These calculated values have been blurred a little, so none is exact.

If you need the segregation energy E_seg from the Al0.5Ga0.5As interior for substitutional Mn on the Al or Ga site at the Al0.5Ga0.5As/GaAs(001) heterointerface (1.56×10¹⁴/cm²), approximate hybrid DFT (HSE06) gives -0.03 eV.
Approximate DFT (r2SCAN) free energy of grain boundary segregation for F in Cu at 450 K: -1.15 eV.
Note that the approximate r2SCAN with HSE06 band edges barrier height Φ_Bp for Si(110) covered by Sc3Si5, with segregated Ti (remark: this method failed its lab check) is about 1.29 eV.
Evaluating the binding energy of the complex (Zn(Ga)′ + V(Ga)′′′ → (Zn(Ga)–V(Ga))′′′′, positive if bound) for Zn on Ga's site next to a vacancy of Ga in zinc-blende GaAs (F-43m) (remark: Zn_Ga–v_Ga can rearrange into a lower defect; v_Ga can rearrange into a lower defect) with approximate DFT (r2SCAN) gives about -0.9 eV.
Modelling the Y(Hf)–N(O) center in monoclinic hafnium dioxide (P21/c) with approximate DFT (r2SCAN), one finds that the energy of the lowest-lying structure found with net charge -2 and pair distance 4.6 Å, referenced to the closest pair is -0.12 eV.
According to approximate r2SCAN with HSE06 band edges, the barrier height Φ_Bn for SiGe(110) covered by Pd3P (remark: this method failed its lab check) equals 0.95 eV.
Density functional theory with approximate DFT (r2SCAN) puts the E(Si site, 1st atomic layer of Si) − E(main interface site) for the Ge/Si(110) heterojunction with P on an interfacial Ge or Si site (1.59×10¹⁴/cm²) at about 0.0 eV.
In approximate DFT (r2SCAN), the segregation energy at the most favourable site associated with gallium in hexagonal close-packed cobalt at 750 K is about -0.36 eV.
The binding energy of the complex (neutral defects, positive if bound) obtained with approximate hybrid DFT (HSE06) for the N(Ge)–In(Ge) center in diamond-cubic germanium (Fd-3m) is 1.25 eV.
With exchange and correlation described by approximate HSE06 with spin–orbit coupling, the band offset VBM(In0.1875Al0.8125As0.625P0.375) − VBM(In0.625Ga0.375P) for the In0.1875Al0.8125As0.625P0.375–Ga0.375In0.625P heterointerface, coherently strained to (001)-oriented GaAs is 0.2 eV.
Question: For the KPrTe2(10-11) (R-3m)/MgPdF6(11-20) (R-3) heterojunction (remark: 4f levels left out), what is the band offset VBM(KPrTe2) − VBM(MgPdF6) in approximate r2SCAN+rVV10 with HSE06 band edges? Answer: 2.25 eV.
